Neural-network predictions for known or invented materials (not simulated directly).

CaCr2O7 (C2); ML-r2SCAN meta-GGA; hole effective mass: 13 m_e
calcium pyrotantalate (C2/m), F_O; ML-HSE06 hybrid DFT (remark: further charges may be stable); E(0/-) - E_VBM: 5.6 eV
CaNbMnFeO6 (Pc); ML-HSE06 hybrid DFT; predicted energy band gap: 2.4 eV
Zn₂W₃O₈ (R3m); ML-r2SCAN meta-GGA; bulk modulus K: 187 GPa
Ba6InSe4 (R3c); ML-r2SCAN meta-GGA; electrical resistivity at 300 K: 184 μΩ cm
NbPt2 on c-BN(110); ML-r2SCAN meta-GGA; interface energy E_int: 4.0 J m⁻²
melt-quenched amorphous SiO₂-MgO-Ta₂O₅ (24.6 mol% MgO and 7 mol% Ta₂O₅, balance SiO₂); ML-r2SCAN meta-GGA (remark: a learned potential made the glass); static relative permittivity: 6.3
YSc₃O₆ (P2₁/m), Nb_Y; ML-DD-RSH-CAM (remark: further charges may be stable); E(+/0) - E_VBM: 4.5 eV
TiV on amorphous ZrO2; ML-r2SCAN meta-GGA (remark: a learned potential made the glass); work of separation W_sep without relaxation: 4.4 J m⁻²
Ca2BeZnS4 (I-42m); ML-r2SCAN, without spin-orbit coupling, over all directions; average electron effective mass: 0.5 m_e
monolayer h-BN on Ga(010); ML-r2SCAN+rVV10; ideal work of separation (unrelaxed): 0.2 J m⁻²
melt-quenched amorphous S₈₉Si₁₁; ML-r2SCAN+rVV10 (remark: a learned potential made the glass); E_form: -0.2 eV per atom
HgSe₂ (P4/nmm); ML-r2SCAN+rVV10; shear elastic modulus: 11 GPa
BeCo2 (Pa-3), (201) surface; ML-r2SCAN+rVV10; surface energy per unit area: 2.9 J m⁻²
NaTa₀.₅Sb₀.₅O₃/Sr₀.₅Pb₀.₅TiO₃ interface on NdScO₃(001); an ML model of a dielectric-dependent hybrid+SOC (remark: this method failed a lab check); hole barrier from NaTa₀.₅Sb₀.₅O₃ into Sr₀.₅Pb₀.₅TiO₃: -1.4 eV
Al₃PSe₃ (Cmc2₁), Al_P; ML-DD-RSH-CAM (remark: further charges may be stable); E(0/-) - E_VBM: 1.6 eV
β-(Al₀.₃₇₅Ga₀.₆₂₅)₂O₃/β-(Al₀.₇₅Ga₀.₂₅)₂O₃ interface on β-Ga₂O₃(−201); an ML model of a dielectric-dependent hybrid+SOC (remark: this method failed a lab check); hole barrier from β-Al₀.₇₅Ga₁.₂₅O₃ into β-Al₁.₅Ga₀.₅O₃: 0.2 eV
Ta5AlGe2 (I4/mcm), (112) surface; ML-r2SCAN+rVV10; workfunction: 4.0 eV
melt-quenched amorphous Se₆₀Ga₂₃Si₁₇; ML-r2SCAN+D3 (remark: a learned potential made the glass); E_form: -0.5 eV per atom
Rb₂Hf₃Te₆ (C2/m); ML-r2SCAN meta-GGA; electrical resistivity at 300 K: 110 μΩ cm
CdSnP₁₄ (Pnma); ML-r2SCAN+rVV10 (remark: without LO-TO splitting); highest phonon wavenumber at q = 0 (without LO–TO splitting): 477 cm⁻¹
Yb2Ru3O7 (F-43m), (110) surface; ML-r2SCAN meta-GGA; surface energy per unit area: 1.4 J m⁻²
amorphous Ge19Sb2Te75Se4; ML-r2SCAN+D3 (remark: a learned potential made the glass); E_form: 0.1 eV per atom
Dy8Ho3Ni32Ge2C8 (Cmmm); ML-r2SCAN meta-GGA; E_form: -0.4 eV per atom